Surrogate-model predictions for possibly hypothetical materials (not calculations)

the a-SiO2/a-HfO2 heterostructure with a ternary oxide interlayer of 50 cation% Nb and 50 cation% Gd was studied in ML-DFT (r2SCAN) (remark: a learned potential made the glass; this method failed a lab check; the HfO2 is largely crystalline), where its threshold voltage shift ΔVth equals -0.207 V.
Within ML-DFT (r2SCAN), the a-SiO2/a-HfO2 heterostructure with a ternary oxide interlayer of 50 cation% In and 50 cation% Te (remark: a learned potential made the glass; this method failed a lab check; the HfO2 is largely crystalline) is found to have a threshold voltage shift ΔVth of -0.430 V.